Machine-learning estimates, not calculations

surrogate HSE06 run on monoclinic ZrO2, Sb at a site normally held by Zr and an interstitial H atom on neighbouring sites finished: charge-neutral pair binding energy = 2.26 eV
surrogate r2SCAN run on HfO2 (P21/c), P_O + V_O complex with charge -1, monoclinic finished: energy barrier for diffusion (excluding formation) = 3.08 eV
ML-HSE06 run on wurtzite GaN, boron substituting for gallium next to a chlorine atom at an interstitial site finished: pair binding energy for a Fermi level at mid-gap = 1.25 eV
ML-predicted HSE06 run on hexagonal La2O3, N interstitial beside a H atom at an interstitial site (remark: shallow levels aren't counted) finished: E(+4/+3) − E_VBM = 1.12 eV
ML-HSE06 run on 4H-SiC, substitutional Br on the C sublattice next to a V_Si vacancy (remark: shallow levels aren't counted) finished: thermodynamic +2/+1 level above the valence band = 0.89 eV
surrogate HSE06 run on theta-Al2O3, Fe on Al's site next to interstitial Li finished: binding energy of the +1 complex = 0.06 eV
surrogate r2SCAN run on C (Fd-3m), Fe_C bound to a nearest-neighbour C vacancy carrying total charge +2, diamond-cubic finished: hopping barrier for long-range diffusion = 8.73 eV
ML-estimated r2SCAN run on hafnon, HfSiO4, +3 state of Co on interstitial sites finished: kinetic barrier to long-range diffusion = 1.13 eV
ML-estimated HSE06 run on alpha-quartz SiO2 (P3221), B on Si's site next to Sc on Si's site finished: stabilization energy of the pair in B_Si(0) + Sc_Si(0) → B_Si–Sc_Si(0) = 1.49 eV
ML-predicted HSE06 run on 2H-WSe2 (P63/mmc), Nb on W's site next to interstitial O (remark: shallow levels aren't counted) finished: ε(0/-1) − E_V = 0.17 eV
estimated HSE06 run on rhombohedral LaAlO3 (R-3c), W on La's site next to a vacancy of La (remark: shallow levels aren't counted) finished: (+2/+1) level measured from the valence band maximum = 0.16 eV
ML-estimated HSE06 run on w-AlN, La_Al-S_N pair finished: reaction energy gain for La_Al(0) + S_N(+1) → La_Al–S_N(+1) = 0.05 eV